Crystal  Symmetry  Method  Resistivity–mean free path product along the worst axis [×10⁻¹⁶ Ω m²]
SrLa2Rh  Pc, no. 7  ML-DFT-r2SCAN  49.3
SrAgAu  C2/m, no. 12  ML-DFT-r2SCAN  27.1
Pt5Cu2Au  Immm, no. 71  ML-DFT-r2SCAN  11.3
La2FeNiSi2  Pccm, no. 49  ML-DFT-r2SCAN  72